formula, theory, remark, elastic modulus [GPa]
melt-quenched amorphous Si0.65Al0.23Zr0.06B0.06O0.87N0.657, ML-r2SCAN+rVV10, a learned potential made the glass, 149
amorphous C65Si12N19H4 at 2.472 g/cm³, ML-r2SCAN+rVV10, a learned potential made the glass, 238
melt-quenched amorphous Si0.94Ca0.06O0.99N0.633, ML-r2SCAN+rVV10, a learned potential made the glass, 130
melt-quenched amorphous Ge17Sb24Se59, ML-r2SCAN+rVV10, a learned potential made the glass, 18